Approximate values: calculated results with some random noise added.

The approximate r2SCAN+rVV10 number for the work of interfacial separation of Pm-3m SrZrO3(100) on P63/mmc Na3P(0001) is about 1.03 J/m2.
Our approximate HSE06 hybrid DFT estimate of the highest transition-state energy among solute hops for N migration by the vacancy mechanism in BeO (P63mc, wurtzite, on O's site, paired with a vacancy of O, charge -1) (remark: At the highest saddle the closed shell isn't the lowest electronic state) is 5.44 eV.
Our approximate r2SCAN with HSE06 band edges estimate of the φBp for an Y2In contact on Ge (110) (remark: this method failed its lab check) is 0.1 eV.
Turning to Pnma BaCO3(101) on I-43d Bi4Ge3O12(100), the approximate r2SCAN+rVV10 with HSE06 band edges valence band offset Ev(BaCO3) − Ev(Bi4Ge3O12) amounts to 0.21 eV.
